ML estimates for materials that may not exist

With ML-r2SCAN+rVV10 shifted to the HSE06 gap, we obtain for ClNZr (space group Pmmn) a V-number of 14.9.